Machine-learning estimates, not calculations

With ML-r²SCAN+rVV10, we obtain for R-3c Fe2O3(10-11) on P-31m CdAs2O6(10-12) a separation work of 0.85 J/m2.

Calculations on Immm V3B4(110) on I41/amd Sn(100) with ML-r²SCAN+rVV10 yield a separation work of 2.43 J/m2.

Calculations on tetragonal TaTe4(100) on top of cubic LaMg(111) with ML-r²SCAN+rVV10 yield a separation work of 3.03 J/m2.

Calculations on cubic ZrRu(110) on top of cubic perovskite RbCaF3(100) with ML-r²SCAN+rVV10 (remark: this method failed a lab check: work of separation) yield a separation work of 1.24 J/m2.

Calculations on CsCl-type YAg(110) on top of C49 ZrSi2(001) with ML-r²SCAN+rVV10 yield a separation work of 2.65 J/m2.

Calculations on tetragonal Si3Ge(110) [diamond structure (100)] on top of cubic VFeSb(100) with ML-r²SCAN+rVV10 yield a separation work of 3.11 J/m2.

Calculations on L12-ordered CuAu3(110) on top of trirutile-type Bi2MgO6(110) with ML-r²SCAN+rVV10 (remark: this method failed a lab check: work of separation) yield a separation work of 1.99 J/m2.

With ML-r²SCAN+rVV10, we obtain for orthorhombic Cu3Sn(001) on top of cubic LiI(100) (remark: this method failed a lab check: work of separation) a separation work of 0.3 J/m2.

Calculations on orthorhombic Nb5B6(010) on top of tetragonal ScVO4(100) with ML-r²SCAN+rVV10 (remark: this method failed a lab check: work of separation) yield a separation work of 2.56 J/m2.

Calculations on hexagonal TaB2(0001) on top of full-Heusler Co2FeAl(110) with ML-r²SCAN+rVV10 yield a separation work of 5.01 J/m2.

Calculations on hexagonal Hf5Ge3(10-10) on top of α-Th(111) with ML-r²SCAN+rVV10 yield a separation work of 2.96 J/m2.

With ML-r²SCAN+rVV10, we obtain for rhombohedral Ni3C(11-23) on top of cubic LaSn3(100) a separation work of 2.72 J/m2.

Calculations on CsCl-type VTc(100) on top of cubic Laves phase LuIr2(111) with ML-r²SCAN+rVV10 yield a separation work of 5.19 J/m2.

With ML-r²SCAN+rVV10, we obtain for P42/mnm IrO2(101) on Pnnm CrB4(100) a separation work of 3.69 J/m2.

With ML-r²SCAN+rVV10, we obtain for P2/c GdTaO4(001) on Pm-3m Sr3BiN(100) a separation work of 1.41 J/m2.

Calculations on a film of Mo(110) on N-ended tungsten carbide-type TaN(0001) with ML-r²SCAN+rVV10 (remark: this method has passed no lab check, and failed one on pairs that react) yield an ideal work of separation (W_sep) of 5.69 J/m2.

With ML-r²SCAN+rVV10, we obtain for hexagonal PdTe(10-11) on top of Chevrel-phase Mo3Te4(01-12) a separation work of 0.58 J/m2.

Calculations on tetragonal Mo2N(001) on top of bct In(001) with ML-r²SCAN+rVV10 yield a separation work of 2.01 J/m2.

Calculations on rhombohedral Y2C(10-14) on top of trigonal Ta2C(0001) with ML-r²SCAN+rVV10 yield a separation work of 2.95 J/m2.

With ML-r²SCAN+rVV10, we obtain for NaCl-type TbTe(100) on top of orthorhombic YF3(010) (remark: this method failed a lab check: work of separation) a separation work of 0.49 J/m2.

Calculations on I4/mcm Ir3Si(101) on P-31m CaSb2O6(11-20) with ML-r²SCAN+rVV10 (remark: this method failed a lab check: work of separation) yield a separation work of 2.22 J/m2.

With ML-r²SCAN+rVV10, we obtain for cubic YIr2(100) on top of cubic Nb3Sn(100) a separation work of 5.09 J/m2.

Calculations on face-centered cubic Pt(111) on top of tetragonal Nb3Si2(110) with ML-r²SCAN+rVV10 yield a separation work of 5.54 J/m2.

Calculations on Fm-3m Ir(100) on R-3m NaInSe2(10-14) with ML-r²SCAN+rVV10 (remark: this method failed a lab check: work of separation) yield a separation work of 1.98 J/m2.

Calculations on antifluorite Ir2P(111) on top of orthorhombic K2PtS2(011) with ML-r²SCAN+rVV10 (remark: this method failed a lab check: work of separation) yield a separation work of 1.14 J/m2.

Calculations on Cu3Au(111) on MoSi-ended Mo3Si(001) (A15 structure) with ML-r²SCAN+rVV10 (remark: this method has passed no lab check, and failed one on pairs that react) yield an ideal work of separation (W_sep) of 3.47 J/m2.

With ML-r²SCAN+rVV10, we obtain for orthorhombic InGaN2(100) [wurtzite (11-20)] on top of cubic PbS(110) a separation work of 0.92 J/m2.

Calculations on NaCl-type NdTe(100) on top of hexagonal VP(10-10) with ML-r²SCAN+rVV10 yield a separation work of 1.42 J/m2.

With ML-r²SCAN+rVV10, we obtain for orthorhombic Pd3S(001) on top of fluorite-type PtIn2(110) a separation work of 2.49 J/m2.

Calculations on a film of Cu3Au(111) on tetragonal zirconia-type HfO2(001) with ML-r²SCAN+rVV10 (remark: this method failed a lab check: a work of adhesion's change between two substrates) yield an ideal work of separation (W_sep) of 0.82 J/m2.

Calculations on cubic ScPtSb(110) on top of cubic antiperovskite Ca3PN(110) with ML-r²SCAN+rVV10 yield a separation work of 1.61 J/m2.

With ML-r²SCAN+rVV10, we obtain for NaCl-type TbAs(100) on top of cubic LaB6(111) a separation work of 1.08 J/m2.